Machine-learning estimates, not calculations

I41/amd Mo2N(001) on Pnnm FeAs2(101) by estimated r²SCAN+rVV10 (remark: this method failed a lab check: work of separation) → work of separation W_sep 2.68 J/m²
Nb(100) (Im-3m) deposited on PdGa(100) (P2_13) by estimated r²SCAN+rVV10 → work of separation W_sep 3.25 J/m²
WO3(001) (P4/nmm) deposited on Cu2WS4(001) (I-42m) by estimated r²SCAN+rVV10 → work of separation W_sep 0.25 J/m²
Cu(110) (Fm-3m) deposited on NiSb(10-11) (P6_3/mmc) by estimated r²SCAN+rVV10 → work of separation W_sep 2.78 J/m²